README: all listed values are machine-learned estimates of what the stated method would give and should not be cited as calculations or measurements. Some random noise has been added.

As for a single As atom replacing Si located at the Si(111)/CuGa2 (relaxed from COD 1524302) boundary (remark: an idealized interface), the interfacial dopant segregation energy with ML-r2SCAN comes out at -0.8 eV.
With exchange and correlation described by ML-r2SCAN+rVV10, the relaxed separation work for an interface holding a sheet density of 5.5e14 C atoms per cm² between Sn(100) and rock salt-type BaO(001) (remark: this method failed a lab check: a work of adhesion's change between two substrates) is about 0.77 J/m2.
The short answer is that the ML-r2SCAN segregation energy (final minus initial energy as the dopant leaves the semiconductor interior for the best interface site) for the CaSi/Ge(110) interface with Zn substituting for Ge (remark: an idealized interface) is about -0.45 eV.
In the ML-r2SCAN description of C substituting for Si at the interface of Si(111) with an overlayer of PtGe (MnP type) (remark: an idealized interface), the dopant segregation energy (best interface site relative to the semiconductor interior, negative if the interface is preferred) is -0.6 eV.
Going by ML-r2SCAN, the best-site segregation energy for Li at an interstitial site sitting between the Sc3RuC4 (relaxed from COD 4302610) film and the Si(110) surface (remark: an idealized interface) should be about -0.7 eV.
If you need the neutral binding energy (referenced to the two isolated neutral defects, positive if pairing is favoured) for substitutional Sn on the Zn site immediately neighbouring one Hf atom in an interstitial position in ZnTe, ML-HSE06 gives about 1.0 eV.
System: a pair of adjacent defects in cuprite Cu2O comprising one Al atom in an interstitial position and one Mo atom in an interstitial position; functional: ML-HSE06; pair binding energy (energy of the isolated neutral defects minus that of the neutral pair): 2.5 eV.
The ML-r2SCAN result for the dopant segregation energy (best interface site relative to the semiconductor interior, negative if the interface is preferred) of a single Nb interstitial at the interface of SiGe(001) with an overlayer of Cr (remark: an idealized interface) is -2.19 eV.
With exchange and correlation described by ML-HSE06, the neutral complex binding energy for a complex of the S vacancy and one Bi atom in place of a host W atom at nearest-neighbour separation in monolayer WS2 is 2.13 eV.
For an interstitial C atom bound to a vacant site bordered by two Bi in substitutional positions in silicon (remark: all defects neutral), the ML-HSE06 incremental interstitial binding energy is 3.3 eV.
In the case of the nearest-neighbour configuration of an extra N atom between lattice sites and an extra Al atom between lattice sites in Si (Fd-3m), the pair binding energy (energy of the isolated neutral defects minus that of the neutral pair) from ML-HSE06 is 2.5 eV.
The ML-r2SCAN value of the relaxed work of adhesion for Pt(001) on delafossite-type PtCoO2(01-12) with O at an areal density of 7.2 nm^-2 between them (remark: not checked against measurements) is 1.65 J/m2.
Next is substitutional Be at the Si(001) face beneath a layer of Ti3Sb (remark: an idealized interface), where ML-r2SCAN puts the segregation energy (best interface site versus semiconductor bulk, negative values favour pile-up) at -2.6 eV.
